Surrogate-model predictions

{"formula": "Ge", "case": "defect pair of substitutional Zn and an interstitial Ni atom", "xc": "surrogate DFT-HSE06", "binding energy (positive if they attract) (between neutral defects) [eV]": 0.74}
{"formula": "CuAu-I ordered In0.5Ga0.5As", "case": "defect pair of a substitutional Cl impurity at the As site and a substitutional Cu impurity at the In site, an ordered alloy", "xc": "ML-predicted DFT-HSE06", "binding energy (positive if they attract) (between neutral defects) [eV]": 2.41}
{"formula": "wurtzite ZnO", "sg": "P63mc", "case": "La on Zn's site next to interstitial H", "xc": "ML-estimated DFT-HSE06", "binding energy (positive if they attract) (La_Zn(+1) + H_i(+1) + 2 e⁻ → La_Zn–H_i(0)) [eV]": -0.22}
{"formula": "4H-SiC", "case": "defect pair of antisite C on the Si sublattice and an interstitial Cu atom", "xc": "surrogate DFT-HSE06", "binding energy (positive if they attract) (C_Si(0) + Cu_i(+1) → C_Si–Cu_i(+1)) [eV]": 0.79}
{"formula": "GaN", "case": "defect pair of antisite N on the Ga sublattice and an interstitial H atom", "xc": "estimated DFT-HSE06", "binding energy (positive if they attract) (Fermi level at the valence band's top) [eV]": 0.48}
{"formula": "monoclinic HfO2", "case": "defect pair of a substitutional Li impurity at the Hf site and an interstitial Cu atom", "xc": "estimated DFT-HSE06", "binding energy (positive if they attract) (Fermi level at the host's own trapped hole's level) [eV]": 0.36}
{"formula": "quartz-type GeO2", "case": "defect pair of a substitutional Na impurity at the Ge site and a substitutional S impurity at the O site", "xc": "surrogate DFT-HSE06", "binding energy (positive if they attract) (Na_Ge(0) + S_O(+1) → Na_Ge–S_O(+1)) [eV]": 5.14}
{"formula": "C-type Sc2O3", "case": "defect pair of a substitutional Al impurity at the Sc site and an interstitial K atom", "xc": "ML-estimated DFT-HSE06", "binding energy (positive if they attract) (Al_Sc(0) + K_i(-1) → Al_Sc–K_i(-1)) [eV]": 0.67}
{"formula": "c-In2O3", "case": "defect pair of a substitutional Cl impurity at the O site and interstitial O", "xc": "ML-DFT-HSE06", "binding energy (positive if they attract) (between neutral defects) [eV]": 0.11}
{"formula": "cubic CaF2", "case": "defect pair of a substitutional Ta impurity at the Ca site and a substitutional Te impurity at the F site", "xc": "estimated DFT-HSE06", "binding energy (positive if they attract) (between neutral defects) [eV]": 5.22}
{"formula": "low quartz (SiO2)", "case": "defect pair of a substitutional Sr impurity at the Si site and a vacant O site", "xc": "ML-predicted DFT-HSE06", "binding energy (positive if they attract) (Sr_Si(0) + v_O(+2) → Sr_Si–v_O(+2)) [eV]": 4.19}
{"formula": "diamond cubic Si", "sg": "Fd-3m", "case": "interstitial Li next to interstitial Ni", "xc": "surrogate DFT-HSE06", "binding energy (positive if they attract) (Li_i(+1) + Ni_i(0) → Li_i–Ni_i(+1)) [eV]": 0.08}
{"formula": "rutile TiO2", "sg": "#136", "case": "defect pair of a substitutional Ag impurity at the Ti site and an interstitial Cu atom", "xc": "estimated DFT-HSE06", "binding energy (positive if they attract) (Ag_Ti(-3) + Cu_i(+1) → Ag_Ti–Cu_i(-2)) [eV]": 0.45}
{"formula": "zinc-blende ZnS", "sg": "#216", "case": "defect pair of a substitutional Cl impurity at the S site and a substitutional Si impurity at the S site", "xc": "ML-predicted DFT-HSE06", "binding energy (positive if they attract) (Cl_S(+1) + Si_S(-2) → Cl_S–Si_S(-1)) [eV]": 0.96}
{"formula": "InGaZnO4", "sg": "#10", "case": "defect pair of a substitutional As impurity at the O site and interstitial Ga, an ordered alloy", "xc": "ML-estimated DFT-HSE06", "binding energy (positive if they attract) (As_O(-1) + Ga_i(+3) → As_O–Ga_i(+2)) [eV]": 2.19}
{"formula": "zinc-blende BAs", "case": "defect pair of a substitutional Al impurity at the B site and an interstitial Mn atom", "xc": "ML-estimated DFT-HSE06", "binding energy (positive if they attract) (Fermi level at the conduction band's bottom) [eV]": 0.12}
{"formula": "h-BN", "case": "defect pair of a substitutional Al impurity at the B site and a substitutional Ta impurity at the B site", "xc": "ML-predicted DFT-HSE06", "binding energy (positive if they attract) (Al_B(0) + Ta_B(-2) → Al_B–Ta_B(-2)) [eV]": 1.25}
{"formula": "monoclinic ZrO2", "sg": "#14", "case": "defect pair of a substitutional Ga impurity at the Zr site and an interstitial N atom", "xc": "estimated DFT-HSE06", "binding energy (positive if they attract) (Ga_Zr(-1) + N_i(+1) → Ga_Zr–N_i(0)) [eV]": 1.08}
{"formula": "ordered Hf0.5Zr0.5O2", "sg": "#7", "case": "defect pair of a substitutional C impurity at the O site and a substitutional Sr impurity at the Hf site, an ordered alloy", "xc": "estimated DFT-HSE06", "binding energy (positive if they attract) (Fermi level at mid-gap) [eV]": 2.05}
{"formula": "wurtzite AlN", "sg": "P63mc", "case": "Br on N's site next to Ge on Al's site", "xc": "ML-estimated DFT-HSE06", "binding energy (positive if they attract) (Br_N(0) + Ge_Al(+1) → Br_N–Ge_Al(+1)) [eV]": 1.44}
{"formula": "zircon-type ZrSiO4", "case": "defect pair of a substitutional C impurity at the Si site and a substitutional In impurity at the Si site", "xc": "estimated DFT-HSE06", "binding energy (positive if they attract) (between neutral defects) [eV]": 1.14}
{"formula": "θ-Al2O3", "case": "defect pair of a substitutional Re impurity at the Al site and a substitutional Te impurity at the O site", "xc": "ML-DFT-HSE06", "binding energy (positive if they attract) (Re_Al(0) + Te_O(0) → Re_Al–Te_O(0)) [eV]": 0.72}
{"formula": "2H-WSe2", "sg": "#194", "case": "defect pair of a substitutional Ba impurity at the W site and a substitutional N impurity at the Se site", "xc": "surrogate DFT-HSE06", "binding energy (positive if they attract) (between neutral defects) [eV]": 1.05}
{"formula": "monoclinic Ga2O3", "case": "defect pair of a substitutional Si impurity at the Ga site and an interstitial Cu atom", "xc": "ML-estimated DFT-HSE06", "binding energy (positive if they attract) (Si_Ga(+1) + Cu_i(+1) → Si_Ga–Cu_i(+2)) [eV]": -0.27}
{"formula": "CdTe", "case": "defect pair of an interstitial Cr atom and an interstitial Na atom", "xc": "ML-estimated DFT-HSE06", "binding energy (positive if they attract) (Cr_i(0) + Na_i(+1) → Cr_i–Na_i(+1)) [eV]": 0.2}
{"formula": "ZnTe", "case": "defect pair of a substitutional Al impurity at the Zn site and a substitutional Y impurity at the Zn site", "xc": "ML-predicted DFT-HSE06", "binding energy (positive if they attract) (Al_Zn(+1) + Y_Zn(-1) → Al_Zn–Y_Zn(0)) [eV]": 0.44}
{"formula": "alpha-SnO", "sg": "#129", "case": "defect pair of an interstitial Cl atom and an interstitial K atom", "xc": "ML-DFT-HSE06", "binding energy (positive if they attract) (Cl_i(-1) + K_i(+1) → Cl_i–K_i(0)) [eV]": 0.52}
{"formula": "ZnSe", "case": "defect pair of a substitutional Li impurity at the Zn site and a substitutional S impurity at the Se site", "xc": "surrogate DFT-HSE06", "binding energy (positive if they attract) (between neutral defects) [eV]": 0.18}
{"formula": "C", "sg": "#227", "case": "defect pair of substitutional Be and substitutional W", "xc": "ML-predicted DFT-HSE06", "binding energy (positive if they attract) (Fermi level at the valence band's top) [eV]": 3.62}
{"formula": "AlAs", "case": "defect pair of a substitutional Hf impurity at the Al site and a substitutional Ti impurity at the Al site", "xc": "surrogate DFT-HSE06", "binding energy (positive if they attract) (Hf_Al(+1) + Ti_Al(+1) → Hf_Al–Ti_Al(+2)) [eV]": -0.23}
{"formula": "InP", "case": "defect pair of a substitutional Ga impurity at the P site and a substitutional I impurity at the P site", "xc": "estimated DFT-HSE06", "binding energy (positive if they attract) (Ga_P(-1) + I_P(+2) → Ga_P–I_P(+1)) [eV]": 0.62}
{"formula": "GaAs", "case": "defect pair of a substitutional C impurity at the As site and a substitutional Mg impurity at the Ga site", "xc": "estimated DFT-HSE06", "binding energy (positive if they attract) (C_As(-1) + Mg_Ga(-1) → C_As–Mg_Ga(-2)) [eV]": -0.15}